{"compound": "PtAl2 contact on ZnO(10-10)", "method": "ML-r²SCAN", "interface energy per unit area [J m⁻²]": -1.8}
{"compound": "Nb3Sb on InGaAs2(001)", "method": "ML-r²SCAN", "interface energy per unit area [J m⁻²]": 0.6}
{"compound": "Sc contact on InGaAs2(001)", "method": "ML-r²SCAN", "interface energy per unit area [J m⁻²]": -3.1}
{"compound": "Ta2AlC contact on AlAs(001)", "method": "ML-r²SCAN", "interface energy per unit area [J m⁻²]": 1.1}
{"compound": "WN contact on SiGe(110)", "method": "ML-r²SCAN", "interface energy per unit area [J m⁻²]": -1.2}
{"compound": "Ni3B contact on AlP(001)", "method": "ML-r²SCAN", "interface energy per unit area [J m⁻²]": 1.0}
{"compound": "ScAs contact on Ga2AsP(110)", "method": "ML-r²SCAN", "interface energy per unit area [J m⁻²]": 0.8}
{"compound": "Sb contact on O-terminated diamond(110)", "method": "ML-r²SCAN", "interface energy per unit area [J m⁻²]": 1.0}
{"compound": "Y2Au on AlGaAs2(110)", "method": "ML-r²SCAN", "interface energy per unit area [J m⁻²]": -1.1}
{"compound": "TaIr3 on β-Ga2O3(100)", "method": "ML-r²SCAN", "interface energy per unit area [J m⁻²]": 2.2}
{"compound": "TiC on AlSb(001)", "method": "ML-r²SCAN", "interface energy per unit area [J m⁻²]": 1.2}
{"compound": "YPd3 contact on InGaP2(001)", "method": "ML-r²SCAN", "interface energy per unit area [J m⁻²]": 0.0}
{"compound": "Nb3Pb contact on AlGaN2(000-1)", "method": "ML-r²SCAN", "interface energy per unit area [J m⁻²]": 0.5}
{"compound": "VNi2Ga contact on Si(100), with Zn segregation", "method": "ML-r²SCAN", "interface energy per unit area [J m⁻²]": 0.3}
{"compound": "Ni3B on Cd2SeTe(001)", "method": "ML-r²SCAN", "interface energy per unit area [J m⁻²]": 1.3}
{"compound": "Nb3Ga on 4H-SiC(0001)", "method": "ML-r²SCAN", "interface energy per unit area [J m⁻²]": 1.5}